A fitted model's guesses for real and hypothetical materials:

Calculations on GaSn₅Sr (space group C2/m) with ML-DFT (r2SCAN) yield a reflectance at a wavelength of 633 nm of 68.9 %.

With ML-DFT (r2SCAN), we obtain for Au₂Pt₃V₄ (space group C2/m) a reflectance at a wavelength of 633 nm of 56.5 %.

With ML-DFT (r2SCAN), we obtain for CuNi₇ (space group Fm3̄m) a reflectance at a wavelength of 633 nm of 69.0 %.

Calculations on Ag₂CuGa₂Mg₂Rh₂Ru (space group C2/m) with ML-DFT (r2SCAN) yield a reflectance at a wavelength of 633 nm of 55.2 %.

With ML-r²SCAN+rVV10, we obtain for Al₄P₉Sb₃Sc₆Y₂ (space group Immm) a reflectance at a wavelength of 633 nm of 41.1 %.

Calculations on ErZr8TaN9 (space group P-1) with ML-DFT (r2SCAN) yield a reflectance at a wavelength of 633 nm of 82.6 %.

With ML-DFT (r2SCAN), we obtain for InRh₂SiSr₅ (space group P1) a reflectance at a wavelength of 633 nm of 48.4 %.

Calculations on CeGaLu₂O (space group P4/mmm) with ML-DFT (r2SCAN) yield a reflectance at a wavelength of 633 nm of 58.5 %.

With ML-DFT (r2SCAN), we obtain for AlSbW₄ (space group P222) a reflectance at a wavelength of 633 nm of 54.6 %.

With ML-DFT (r2SCAN), we obtain for Nd5Co21B4 (space group P6/mmm) a reflectance at a wavelength of 633 nm of 59.5 %.

Calculations on Mg2Bi2Sn3 (space group Cmmm) with ML-DFT (r2SCAN) yield a reflectance at a wavelength of 633 nm of 78.0 %.

Calculations on AgSc₂SiSr (space group Imm2) with ML-DFT (r2SCAN) yield a reflectance at a wavelength of 633 nm of 46.6 %.